Compound	Symmetry	Functional	Coefficient α of the linear-in-k spin splitting in the conduction band [eV Å]
PdGeSe3	C2/m	ML-r²SCAN+SOC	0.0000
Cs2HfBi2	Ibam	ML-r²SCAN+SOC	0.0000